Machine-learning estimates, not calculations

| Crystal | Case | Theory | Pair binding energy for neutral pair from neutral constituents (isolated defects minus complex) [eV] |
|---|---|---|---|
| alpha-CaF₂ | nearest-neighbor Ba_Ca–O_F pair | estimated HSE06 | 0.3 |
| zinc-blende GaAs | nearest-neighbor Al_Ga–Hf_Ga pair | surrogate HSE06 | -0.01 |